A fitted model's guesses for possibly hypothetical materials (not calculations).

[ML-r²SCAN shifted to the HSE06 gap + spin-orbit coupling] cubic Pb7SnTe8 (Fm-3m, #225): real part of the complex refractive index at 589 nm = 4.81
[ML-r²SCAN+rVV10 shifted to the HSE06 gap] triclinic C11H13B2O2PS (P-1, #2): real part of the complex refractive index at 589 nm = 1.84
[ML-r²SCAN+rVV10 shifted to the HSE06 gap] C16H14F6N4O6S2Se2 (P-1): real part of the complex refractive index at 589 nm = 1.87
[ML-r²SCAN+U shifted to the HSE06 gap] Sr9Al7Cr7Co2O33 (Imma): real part of the complex refractive index at 589 nm = 1.96